Surrogate-model predictions

1. ordered Hf0.5Zr0.5O2 in Pc, no. 7, O_i-In_Zr associate, ordered alloy structure: estimated hybrid DFT (HSE06) binding energy E_b (> 0 is attractive) for (In_Zr-O_i)[+] formed from In_Zr[-] + O_i[2+] 0.72 eV
2. monoclinic ZrO2, C_O-Ba_Zr associate: surrogate hybrid DFT (HSE06) binding energy E_b (> 0 is attractive) for Fermi level in the middle of the gap 3.34 eV
3. cubic GaP, Zn_Ga-As_Ga associate: ML-hybrid DFT (HSE06) binding energy E_b (> 0 is attractive) for (As_Ga-Zn_Ga)[0] formed from As_Ga[+] + Zn_Ga[-] 0.42 eV
4. monoclinic HfO2, N_i-Al_Hf associate: ML-hybrid DFT (HSE06) (remark: shallow levels aren't counted) charge-state transition level (2+/+) referenced to the VBM 1.72 eV
5. fluorite-type CoSi2 in Fm-3m, no. 225, diffusion of the Cu_Si-V_Si complex: surrogate DFT (r2SCAN) migration barrier 1.68 eV
6. wurtzite ZnO in P63mc, Re on Zn's site next to interstitial Li: ML-estimated hybrid DFT (HSE06) (remark: shallow levels aren't counted) charge-state transition level (3+/2+) referenced to the VBM 1.47 eV
7. tetragonal SrTiO3 in I4/mcm, Al on Ti's site next to Mn on Sr's site: ML-estimated hybrid DFT (HSE06) (remark: shallow levels aren't counted) charge-state transition level (-/2-) referenced to the VBM 2.98 eV
8. zinc-blende SiC, Li_i-V_Si associate: ML-hybrid DFT (HSE06) binding energy E_b (> 0 is attractive) for neutral defects 2.84 eV
9. rhombohedral LiTaO3 in R3c, no. 161, interstitial vanadium diffusion, charge state +2: estimated DFT (r2SCAN) migration barrier 2.26 eV
10. zinc-blende Si0.5Ge0.5 in F-43m, no. 216, Ga_Si-Co_Si associate, ordered alloy structure: estimated hybrid DFT (HSE06) (remark: shallow levels aren't counted) charge-state transition level (-/2-) under the CBM 0.33 eV
11. bixbyite In2O3, Ti_In-Cu_In associate: ML-estimated hybrid DFT (HSE06) binding energy E_b (> 0 is attractive) for (Cu_In-Ti_In)[+] formed from Cu_In[0] + Ti_In[+] 0.2 eV
12. rutile TiO2 in P42/mnm, P on Ti's site next to Re on Ti's site: surrogate hybrid DFT (HSE06) binding energy E_b (> 0 is attractive) for neutral defects 0.21 eV
13. wurtzite AlN in P63mc, no. 186, Co_i-Ti_Al associate: estimated hybrid DFT (HSE06) binding energy E_b (> 0 is attractive) for Fermi level at the valence band maximum -1.32 eV
14. sinoite (Si2N2O), Y_Si-F_N associate: ML-estimated hybrid DFT (HSE06) binding energy E_b (> 0 is attractive) for Fermi level at the valence band maximum 1.2 eV
15. C-type Y2O3, Ga on O's site next to Mn on Y's site: surrogate hybrid DFT (HSE06) (remark: shallow levels aren't counted) charge-state transition level (0/-) referenced to the VBM 3.49 eV
16. β-Si3N4, Y_Si-C_N associate: ML-hybrid DFT (HSE06) binding energy E_b (> 0 is attractive) for Fermi level at the valence band maximum 1.35 eV